These calculated values have been blurred a little, so none is exact

An empty O lattice site and one F atom in place of a host O atom on neighbouring sites in m-HfO2 was studied in approximate HSE06, where its binding energy (positive if they attract) (F_O(+1) + v_O(+1) → F_O–v_O(+2)) equals -0.4 eV. Within approximate HSE06, the 1NN complex of the Mg-on-Cu substitution with N at a site normally held by O in cuprite Cu2O (remark: Mg_Cu–N_O(0) has rearranged away from the named sites) is found to have a complex binding energy for total charge 0 of 1.25 eV. The Si_Ga substitutional defect next to a single Li atom replacing Ga in wurtzite GaN was studied in approximate HSE06, where its E(0/-1) − E_VBM equals 1.05 eV. Within approximate HSE06, the C_O-S_O complex in β-Ga2O3 (remark: C_O–S_O(+6) may not be converged; C_O–S_O(+4) may not be converged; the host may rearrange around C_O–S_O(+4); the host may rearrange around C_O–S_O(+6)) is found to have a ε(+6/+4) measured down from the conduction band edge of 3.27 eV. Within approximate HSE06, a single Al atom replacing Y adjacent to Ge at a site normally held by Y in bixbyite Y2O3 (remark: the host may rearrange around Al_Y–Ge_Y(+3)) is found to have a transition level for +3/+2 relative to the VBM of 0.72 eV. Within approximate HSE06, B at a Si site paired with Ti substituting for Hf in hafnon (HfSiO4) is found to have a binding energy (positive if they attract) (B_Si(-1) + Ti_Hf(0) → B_Si–Ti_Hf(-1)) of 0 eV. Within approximate HSE06, a complex of C in place of one O atom and La substituting for Zr in Hf0.5Zr0.5O2 in hafnia's polar orthorhombic form, with Hf and Zr in alternate (001) planes is found to have a charge transition level (0/-1) below the conduction band minimum of 2.59 eV. The Si_Zr-Ti_Zr complex in monoclinic ZrO2 (P21/c) was studied in approximate HSE06, where its E(0/-1) − E_VBM equals 3.59 eV. Within approximate HSE06, interstitial H directly beside Ge at a site normally held by Al in wurtzite AlN (P63mc) is found to have a transition level above valence band (0/-2) of 5.46 eV. A nearest-neighbor pair of a Mg_Si substitution and a Ge_Si substitution in 4H-SiC (P63mc) was studied in approximate HSE06, where its transition level above valence band (+1/0) equals 0.13 eV. Within approximate HSE06, a complex of Be replacing a C atom and a Be atom occupying a C site in diamond (C) is found to have a position of the -1/-2 level above the VBM of 1.14 eV. Interstitially diffusing Ta with charge +5 in In2O3 (Ia-3) (bixbyite) was studied in approximate HSE06 (remark: In r2SCAN a form with the displaced host atom further from the guest, or the host further rearranged, lies up to 1.2 eV below the lowest compact form), where its long-range migration barrier (in all three dimensions) equals 2.19 eV.